Estimates, from a fitted model

For each compound: ML-estimated formation enthalpy [eV/atom]; ML-estimated volume per atom V₀ [Å³/atom]; ML-estimated fusion temperature [K]; ML-estimated bulk modulus B [GPa]; ML-estimated thermal conductivity [W m⁻¹ K⁻¹]
calcium yttrium zinc antimonide Ca4YZn2Sb5 = -0.93, 27.7, 1485, 45.7, 1.1
CsH2N2Tb = -0.79, 15.96, 916, 37.0, 1.6
K2Mg9ZrN8 = -0.97, 13.49, 1699, 100, 4.2
Sr-Co compound Sr5Co3 = 0.09, 36.1, 798, 19.4, 2.7
La7Ge3 = -0.66, 30.8, 1523, 45.9, 1.9
BaSiBr6 = -1.63, 32.5, 672, 19.6, 0.57
O10Si3Zn2Zr = -2.95, 12.13, 1793, 151, 3.5
tantalum cobalt oxide Ta7Co3O19 = -2.74, 11.42, 2046, 214, 3.6
sodium telluride Na5Te3 (I4/mcm, tetragonal) = -1.01, 29.8, 1118, 22.6, 1.3
sodium nitride Na2N2 = -0.09, 14.57, 727, 31.9, 9
lithium thallium telluride Li9TlTe5 = -1.05, 23.7, 1148, 25.8, 1.6
Gd2Ge3H = -0.72, 18.74, 1381, 84, 7.2
scandium iodide ScI3 (R-3, rhombohedral) = -1.40, 38.2, 1020, 14.0, 1.2
Br2CaH4O2 (P21/c, monoclinic) = -1.52, 15.30, 592, 21.8, 1.4
Gd2Pd = -0.62, 25.9, 1249, 60, 7.8
Cl2OSr2 = -2.99, 24.0, 1439, 45.5, 2.2
Lu6MgSn6TeO25 = -2.74, 12.18, 2068, 183, 2.3
BrF2O2Rb = -1.16, 18.51, 484, 15.0, 0.70
Gd-Bi compound GdBi2 (P63/mmc, hexagonal) = -0.70, 29.7, 1308, 55, 11
Gd-In compound Gd5In3 = -0.55, 28.8, 1533, 52, 3.7
Sr3Al2Se6 (Pa-3) = -1.76, 27.5, 1383, 38.0, 0.9
Al2MnSSe3 = -1.08, 24.0, 1450, 44.3, 2.6
KNa9Te5 = -1.09, 31.6, 1151, 20.6, 1.6
niobium thulium hydride Nb0.5Tm0.5H1.5 = -0.52, 10.41, 1441, 114, 23